Machine-learning estimates for real and hypothetical materials

formula	space group	method	interband contribution to ε2 at 0.75 eV
In14Mg2Sr3Y	No. 42	ML-r2SCAN	72